A machine-learned model estimated all of the following values to approximate the stated functional; they are not calculations or measurements. Some random noise has been added.

Entry for an interface holding an amount of carbon equivalent to 0.45 ML between Ta (110) and TiO2-terminated SrTiO3 (001) (remark: this method failed a lab check: a work of adhesion's change between two substrates): estimated r2SCAN+rVV10 relaxed work of separation = 2.81 J/m^2.
The predicted film-substrate work of separation (including relaxation, with the impurity remaining on the surface where it is more stable) for an interface holding a sheet density of 1.4e15 oxygen atoms per cm² between Ni (111) and HfSiO4 (100) (remark: this method failed a lab check: a work of adhesion's change between two substrates), using estimated r2SCAN+rVV10, is 0.67 J/m^2.
The estimated r2SCAN value of the impurity-modified work of separation for an overlayer of TiN (001) on RuSi (110) with 10.2 sulfur atoms per square nanometre at the buried interface (remark: not checked against measurements) is 0.6 J/m^2.
Our estimated r2SCAN+rVV10 estimate of the film-substrate work of separation (including relaxation, with the impurity remaining on the surface where it is more stable) for the Ir (111)/Al-terminated Ti3AlC2 (0001) stack with zirconium at 7.0 atoms per nm² between the layers (remark: this method has passed no lab check, and failed one on pairs that react) is about 3.0 J/m^2.
When TiAl (101) bonded to polar orthorhombic hafnia-type HfO2 (110) with 8.2 atoms of manganese per square nanometre in between (remark: not checked against measurements) is treated with estimated r2SCAN, the separation energy per unit area (after relaxation, impurity kept on the side that minimizes the energy) is 2.0 J/m^2.
